compound & space group & case & theory & remark & result \\
\hline
Si(110) covered by CeO$_2$(111), lattice match 2 & - & - & ML-r2SCAN+rVV10 with HSE06 band edges & - & valence offset (film less substrate) -2.09 eV \\
Sr$_3$SeO$_6$ & P2$_1$/c & Cr$_{\mathrm{Se}}$ & ML-r2SCAN with HSE06 band edges & further charges may be stable & transition level above valence band (+1/0) 1.18 eV \\